Machine-learning estimates, not calculations

Ti$_{3}$AlN(100) [Pm$\bar{3}$m] grown on K$_{2}$Te(111) [Fm$\bar{3}$m] by ML-estimated r2SCAN+rVV10 (remark: this method failed a lab check: work of separation) → work of separation 0.47 J/m²
Pb(001) on LaGaO3(100) (orthorhombic perovskite structure) by ML-estimated r2SCAN+rVV10 (remark: this method failed a lab check: a work of adhesion's change between two substrates) → work of separation 0.57 J/m²
K$_{2}$O(111) [Fm$\bar{3}$m] grown on BaZnF$_{4}$(110) [Cmc2$_{1}$] by ML-estimated r2SCAN+rVV10 → work of separation 0.63 J/m²
HfIr$_{3}$(110) [Pm$\bar{3}$m] grown on Nd$_{2}$S$_{3}$(101) [Pnma] by ML-estimated r2SCAN+rVV10 (remark: this method failed a lab check: work of separation) → work of separation 2.33 J/m²
P6/mmm ThNi2(10-11) on Fm-3m Cu(110) by ML-estimated r2SCAN+rVV10 → work of separation 3.05 J/m²
V$_{2}$GaC(10$\bar{1}$0) [P6$_{3}$/mmc] grown on Ag$_{2}$F(01$\bar{1}$1) [P$\bar{3}$m1] by ML-estimated r2SCAN+rVV10 → work of separation 1.85 J/m²
Ni$_{3}$Se$_{2}$(11$\bar{2}$0) [R32] grown on Sr(0001) [P6$_{3}$/mmc] by ML-estimated r2SCAN+rVV10 → work of separation 2.05 J/m²
Cu$_{2}$CdSnTe$_{4}$(101) [I$\bar{4}$2m] grown on ZrSiO$_{4}$(100) [I4$_{1}$/amd] by ML-estimated r2SCAN+rVV10 → work of separation 0.43 J/m²
Ni$_{3}$Sn$_{4}$(20$\bar{1}$) [C2/m] grown on PbI$_{2}$(0001) [P6$_{3}$mc] by ML-estimated r2SCAN+rVV10 (remark: this method failed a lab check: work of separation) → work of separation 0.33 J/m²
Pd$_{4}$Se(001) [P$\bar{4}$2$_{1}$c] grown on ZrN(100) [Fm$\bar{3}$m] by ML-estimated r2SCAN+rVV10 → work of separation 2.89 J/m²
YNiSb(110) [F$\bar{4}$3m] grown on KNdS$_{2}$(10$\bar{1}$4) [R$\bar{3}$m] by ML-estimated r2SCAN+rVV10 → work of separation 0.88 J/m²
P63/mmc Ti2AlN(0001) on F-43m ThNiSn(110) by ML-estimated r2SCAN+rVV10 (remark: this method failed a lab check: work of separation) → work of separation 3.14 J/m²